Estimates for ideal, clean interfaces

the β-Mo₂N(001)/tetragonal MgSiAs₂(001) interface was studied in ML-estimated r²SCAN+rVV10 (remark: this method failed a lab check: work of separation), where its W_sep equals 2.35 J m⁻².
P42/mnm V8N(100) on Fm-3m LaMg3(110) was studied in ML-estimated r²SCAN+rVV10, where its W_sep equals 2.98 J m⁻².
Within ML-estimated r²SCAN+rVV10, Zn(0001) on Sc-ended ScB2(11−21) (aluminium diboride structure) (remark: this method has passed no lab check, and failed one on pairs that react) is found to have a W_sep of 1.88 J m⁻².
the orthorhombic YGe(010)/trigonal SiO₂(10-10) interface was studied in ML-estimated r²SCAN+rVV10 (remark: this method failed a lab check: work of separation), where its W_sep equals 2.74 J m⁻².
Within ML-estimated r²SCAN+rVV10, the cubic HoTl(110)/cubic SiC₂N₄(110) interface (remark: this method failed a lab check: work of separation) is found to have a W_sep of 1.2 J m⁻².
Within ML-estimated r²SCAN+rVV10, the cubic TiC(100)/post-perovskite CaPtO₃(010) interface (remark: this method failed a lab check: work of separation) is found to have a W_sep of 1.81 J m⁻².
the orthorhombic CaAg(001)/trigonal Ge₂Sb₂Te₅(0001) interface was studied in ML-estimated r²SCAN+rVV10 (remark: this method failed a lab check: work of separation), where its W_sep equals 1.45 J m⁻².
Within ML-estimated r²SCAN+rVV10, the rhombohedral MnTiO₃(01-12)/rhombohedral CdCN₂(01-12) interface is found to have a W_sep of 1.03 J m⁻².
the bcc Ta(110)/orthorhombic CsPbBr₃(010) interface was studied in ML-estimated r²SCAN+rVV10 (remark: this method failed a lab check: work of separation), where its W_sep equals 1.59 J m⁻².
Within ML-estimated r²SCAN+rVV10, the rhombohedral BiI₃(0001)/trigonal HfS₂(0001) interface is found to have a W_sep of 0.2 J m⁻².
Within ML-estimated r²SCAN+rVV10, I41md NbAs(103) on Immm Sr2PdO3(001) (remark: this method failed a lab check: work of separation) is found to have a W_sep of 0.66 J m⁻².
Within ML-estimated r²SCAN+rVV10, the rhombohedral PtTe(0001)/rhombohedral CrI₃(0001) interface (remark: this method failed a lab check: work of separation) is found to have a W_sep of 0.35 J m⁻².
Within ML-estimated r²SCAN+rVV10, the hexagonal TaSi₂(0001)/hexagonal VB₂(10-11) interface is found to have a W_sep of 3.7 J m⁻².
Within ML-estimated r²SCAN+rVV10, the fcc Pd(111)/cubic RuGe(110) interface (remark: this method failed a lab check: work of separation) is found to have a W_sep of 3.5 J m⁻².
Within ML-estimated r²SCAN+rVV10, the bcc Ta(110)/tetragonal FePt(100) interface is found to have a W_sep of 5.67 J m⁻².
the tetragonal ZrAl₃(101)/C15 PrMg₂(110) interface was studied in ML-estimated r²SCAN+rVV10, where its W_sep equals 2.37 J m⁻².